Machine-learning estimates, not calculations

{"formula": "P6/mmm AlB2 (0001) on a Fm-3m LaSe (100) substrate", "xc": "ML-r2SCAN+rVV10", "separation work [J m⁻²]": 2.29}
{"formula": "Pm-3m RuAl(111) on P63/mmc Nb2AlC(0001)", "xc": "ML-r2SCAN+rVV10", "separation work [J m⁻²]": 5.25}
{"formula": "Fm-3m AcH2 (110) on a P21/m Nb2Se3 (10-1) substrate", "xc": "ML-r2SCAN+rVV10", "separation work [J m⁻²]": 1.46}
{"formula": "P42/nmc ZrO2 (101) on a P21/c PrCuS2 (001) substrate", "xc": "ML-r2SCAN+rVV10", "separation work [J m⁻²]": 0.98}
{"formula": "Fm-3m AcH2 (110) on a P4mm BaTiO3 (210) substrate", "xc": "ML-r2SCAN+rVV10", "remark": "this method failed a lab check: work of separation", "separation work [J m⁻²]": 1.63}
{"formula": "P4/nmm ThOS(001) on Fm-3m NaBr(100)", "xc": "ML-r2SCAN+rVV10", "separation work [J m⁻²]": 0.71}
{"formula": "Pm-3n Nb3Te (111) on a Fd-3m Si (111) substrate", "xc": "ML-r2SCAN+rVV10", "remark": "this method failed a lab check: work of separation", "separation work [J m⁻²]": 3.73}
{"formula": "Ccce AuSn4 (110) on a P-62m Pd2Ge (10-10) substrate", "xc": "ML-r2SCAN+rVV10", "separation work [J m⁻²]": 2.22}
{"formula": "Pm-3m PrCd(100) on P6/mmm YSi2(10-11)", "xc": "ML-r2SCAN+rVV10", "separation work [J m⁻²]": 2.14}
{"formula": "R-3c Ti2O3 (0001) on a F-43m ZrCoBi (110) substrate", "xc": "ML-r2SCAN+rVV10", "remark": "this method failed a lab check: work of separation", "separation work [J m⁻²]": 2.25}
{"formula": "Cmcm YSi (001) on a P42/mnm TaO2 (100) substrate", "xc": "ML-r2SCAN+rVV10", "separation work [J m⁻²]": 1.28}
{"formula": "I4/mcm CoSn2(101) on P63/mmc La(0001)", "xc": "ML-r2SCAN+rVV10", "separation work [J m⁻²]": 2.51}
{"formula": "R-3m Sb (01-15) on a Pm-3m YZn (111) substrate", "xc": "ML-r2SCAN+rVV10", "separation work [J m⁻²]": 2.51}
{"formula": "R-3 Mo3Te4 (01-12) on a P-62m Pt2Ge (10-11) substrate", "xc": "ML-r2SCAN+rVV10", "separation work [J m⁻²]": 1.22}
{"formula": "Ga(010) on Al-ended LiAlO2(101) (γ-LiAlO2 structure)", "xc": "ML-r2SCAN+rVV10", "remark": "this method failed a lab check: a work of adhesion's change between two substrates", "ideal work of separation (W_sep) [J m⁻²]": 1.15}
{"formula": "P-31m Ta2N (10-10) on a Pnma YAlO3 (100) substrate", "xc": "ML-r2SCAN+rVV10", "remark": "this method failed a lab check: work of separation", "separation work [J m⁻²]": 2.23}
{"formula": "Fm-3m La (100) on an I-43d Y2C3 (100) substrate", "xc": "ML-r2SCAN+rVV10", "separation work [J m⁻²]": 2.29}
{"formula": "P63/mcm Zr5Si3 (0001) on a P6/mmm YSi2 (11-20) substrate", "xc": "ML-r2SCAN+rVV10", "separation work [J m⁻²]": 2.84}
{"formula": "Fm-3m NaBr (110) on a F-43m ZnSe (110) substrate", "xc": "ML-r2SCAN+rVV10", "separation work [J m⁻²]": 0.63}
{"formula": "R-3m GeSb2Te4 (0001) on a P-3m1 Er2O2Se (0001) substrate", "xc": "ML-r2SCAN+rVV10", "separation work [J m⁻²]": 0.31}
{"formula": "Fm-3m Ir (111) on a P63/mmc La (0001) substrate", "xc": "ML-r2SCAN+rVV10", "separation work [J m⁻²]": 4.39}
{"formula": "Fm-3m TiN (100) on a P63/mmc Ta4AlC3 (0001) substrate", "xc": "ML-r2SCAN+rVV10", "separation work [J m⁻²]": 2.75}
{"formula": "P2/c LuTaO4 (010) on a Fm-3m HgF2 (111) substrate", "xc": "ML-r2SCAN+rVV10", "separation work [J m⁻²]": 1.38}
{"formula": "Fm-3m Yb (100) on a Fm-3m YSe (100) substrate", "xc": "ML-r2SCAN+rVV10", "separation work [J m⁻²]": 0.97}